Estimated by a model fitted to DFT

Crystal; Theory; Remark; Interfacial work of separation [J m⁻²]
film of WN(10-10) [P-6m2] on Cu2S(101) [P4_32_12]; ML-predicted r2SCAN+rVV10; this method failed a lab check: work of separation; 0.69